## interface of Al0.5625Ga0.4375P with AlSb (substrate: GaP(001))
ML-HSE06+SOC results
remark: this method failed a lab check
hole barrier from the first layer into the second: -1.63 eV

## interface of AlP with In0.125Al0.6875Ga0.1875N (substrate: GaN(0001))
ML-HSE06+SOC results
remark: this method failed a lab check
hole barrier from the first layer into the second: 0.56 eV

## interface of InP0.6875Sb0.3125 with Zn0.25Cd0.3125Mg0.4375S0.75Se0.25 (substrate: ZnSe(001))
ML-HSE06+SOC results
remark: this method failed a lab check
hole barrier from the first layer into the second: 2.10 eV

## Zn0.625Cd0.375S0.125Se0.875/Hg0.375Zn0.625S on GaAs(110)
ML-HSE06+SOC results
remark: this method failed a lab check
hole barrier from the first layer into the second: 0.35 eV

## interface of ZnSe with Al0.875Ga0.125As0.75Sb0.25 (substrate: GaAs(001))
ML-HSE06+SOC results
remark: this method failed a lab check
hole barrier from the first layer into the second: -1.02 eV

## interface of In0.9375Al0.0625As0.8125Sb0.1875 with In0.625Ga0.375As0.5Sb0.5 (substrate: InP(001))
ML-HSE06+SOC results
remark: this method failed a lab check
hole barrier from the first layer into the second: -0.25 eV

## interface of Si0.34375Ge0.65625 with AlAs0.9375P0.0625 (substrate: Si0.5Ge0.5(001))
ML-HSE06+SOC results
remark: this method failed a lab check
hole barrier from the first layer into the second: 0.87 eV

## interface of In0.3125Ga0.6875As with In0.8125Al0.1875P (substrate: InP(001))
ML-HSE06+SOC results
remark: this method failed a lab check
hole barrier from the first layer into the second: 0.55 eV

## interface of GaP0.9375Sb0.0625 with GaAs0.4375P0.5625 (substrate: Ge(110))
ML-HSE06+SOC results
remark: this method failed a lab check
hole barrier from the first layer into the second: -0.01 eV

## interface of GaAs0.125Sb0.875 with In0.375Al0.375Ga0.25P (substrate: Ge(110))
ML-HSE06+SOC results
remark: this method failed a lab check
hole barrier from the first layer into the second: 1.73 eV

## interface of InAs with InAs0.4375P0.5625 (substrate: CdS0.1875Se0.8125(110))
ML-HSE06+SOC results
remark: this method failed a lab check
hole barrier from the first layer into the second: 0.21 eV

## interface of Si0.25Ge0.75 with ZnSe0.8125Te0.1875 (substrate: Si0.1875Ge0.8125(001))
ML-HSE06+SOC results
remark: this method failed a lab check
hole barrier from the first layer into the second: 0.93 eV

## interface of BeSe with InAs (substrate: ZnSe(001))
ML-HSE06+SOC results
remark: this method failed a lab check
hole barrier from the first layer into the second: -1.43 eV

## interface of ZnSe with Al0.375Ga0.625As (substrate: AlAs(001))
ML-HSE06+SOC results
remark: this method failed a lab check
hole barrier from the first layer into the second: -0.74 eV

## GaAs0.5625Sb0.4375/In0.25Al0.25Ga0.5As0.3125P0.6875 on Ge(110)
ML-HSE06+SOC results
remark: this method failed a lab check
hole barrier from the first layer into the second: 1.04 eV

## interface of In0.375Ga0.625Sb with In0.3125Al0.6875As (substrate: In0.4375Ga0.5625As(001))
ML-HSE06+SOC results
remark: this method failed a lab check
hole barrier from the first layer into the second: 1.40 eV

## interface of Al0.875Ga0.125Sb with In0.8125Al0.1875As0.75Sb0.25 (substrate: AlAs0.25Sb0.75(001))
ML-HSE06+SOC results
remark: this method failed a lab check
hole barrier from the first layer into the second: 0.14 eV

## interface of GaSb with In0.5Al0.5As0.625Sb0.375 (substrate: GaAs0.3125Sb0.6875(110))
ML-HSE06+SOC results
remark: this method failed a lab check
hole barrier from the first layer into the second: 0.62 eV

## interface of In0.1875Ga0.8125N with Al0.875Ga0.125N (substrate: AlN(0001))
ML-HSE06+SOC results
remark: this method failed a lab check
hole barrier from the first layer into the second: 1.10 eV

## interface of In0.875Ga0.125As with CdSe0.875Te0.125 (substrate: Zn0.875Cd0.125Se(001))
ML-HSE06+SOC results
remark: this method failed a lab check
hole barrier from the first layer into the second: 0.61 eV

## interface of Al0.6875Ga0.3125As with GaAs0.6875P0.3125 (substrate: GaAs(001))
ML-HSE06+SOC results
remark: this method failed a lab check
hole barrier from the first layer into the second: -0.31 eV

## AlAs0.0625P0.9375/In0.125Ga0.875As0.8125P0.1875 on GaAs(001)
ML-HSE06+SOC results
remark: this method failed a lab check
hole barrier from the first layer into the second: -0.83 eV

## interface of GaAs0.625P0.375 with In0.625Al0.375P (substrate: InP(110))
ML-HSE06+SOC results
remark: this method failed a lab check
hole barrier from the first layer into the second: 0.57 eV

## interface of AlSb with In0.5Al0.5As0.75P0.25 (substrate: ZnTe(110))
ML-HSE06+SOC results
remark: this method failed a lab check
hole barrier from the first layer into the second: 0.52 eV

## GaAs/Al0.5625Ga0.4375P on GaP(001)
ML-HSE06+SOC results
remark: this method failed a lab check
hole barrier from the first layer into the second: 1.07 eV

## InAs0.9375P0.0625/In0.25Al0.75As0.4375Sb0.5625 on InP(001)
ML-HSE06+SOC results
remark: this method failed a lab check
hole barrier from the first layer into the second: -0.14 eV

## interface of In0.875Ga0.125As with In0.375Al0.625As (substrate: InP(001))
ML-HSE06+SOC results
remark: this method failed a lab check
hole barrier from the first layer into the second: 0.39 eV

## interface of Hg0.6875Zn0.3125S0.1875Se0.8125 with AlAs0.5Sb0.5 (substrate: GaSb(001))
ML-HSE06+SOC results
remark: this method failed a lab check
hole barrier from the first layer into the second: -0.35 eV

## interface of Zn0.75Cd0.25Se0.625Te0.375 with Hg0.375Zn0.625Se0.4375Te0.5625 (substrate: CdS0.5625Te0.4375(001))
ML-HSE06+SOC results
remark: this method failed a lab check
hole barrier from the first layer into the second: -0.19 eV

## interface of Zn0.5Cd0.5Se with Hg0.375Zn0.625S (substrate: GaAs(001))
ML-HSE06+SOC results
remark: this method failed a lab check
hole barrier from the first layer into the second: 0.39 eV

## interface of In0.25Ga0.75As with In0.25Al0.4375Ga0.3125As (substrate: GaAs(001))
ML-HSE06+SOC results
remark: this method failed a lab check
hole barrier from the first layer into the second: 0.25 eV

## interface of In0.0625Ga0.9375P0.1875Sb0.8125 with Cd0.75Mg0.25Se0.9375Te0.0625 (substrate: ZnTe(110))
ML-HSE06+SOC results
remark: this method failed a lab check
hole barrier from the first layer into the second: 1.51 eV